These calculated values have been blurred a little, so none is exact

Compound & Symmetry & System & Functional & Result \\
\hline
GeO2 & P3121 & migration of interstitial H, α-quartz, charge +1 & approximate r2SCAN & migration enthalpy (in all three dimensions) 0.43 eV \\
HfSiO4 & I41/amd & Ag migration by the interstitial mechanism, zircon-type, charge +1 & approximate r2SCAN & diffusion barrier (along [0 0 1]) 0.37 eV \\